Approximate values from a learned model for real and hypothetical materials.

Calculations on Ca(111) on top of ZrO2-terminated BaZrO3(001) with ML-r2SCAN+rVV10 with HSE06 band edges yield an electron barrier of 0.1 eV.

Calculations on Cu3Au(111) on top of ThO2(110) with ML-r2SCAN+rVV10 with HSE06 band edges yield an electron barrier of 3.5 eV.

Calculations on TiAl(101) on top of ThO2(111) with ML-r2SCAN+rVV10 with HSE06 band edges yield an electron barrier of 1.7 eV.

Calculations on Bi(0001) on top of MgF2(110) with ML-r2SCAN+rVV10 with HSE06 band edges yield an electron barrier of 2.6 eV.

Calculations on Au(001) on top of Sc2O3(110) with ML-r2SCAN+rVV10 with HSE06 band edges yield an electron barrier of 3.1 eV.

With ML-r2SCAN+rVV10 with HSE06 band edges, we obtain for Nb(110) on ZnTiO3(0001) (ilmenite structure) an electron barrier of 0.8 eV.

Calculations on Ta(110) on CdF2(110) (fluorite structure) with ML-r2SCAN+rVV10 with HSE06 band edges yield an electron barrier of 0.0 eV.

With ML-r2SCAN+rVV10 with HSE06 band edges, we obtain for In(101) on top of La2SiO5(−101) an electron barrier of 2.5 eV.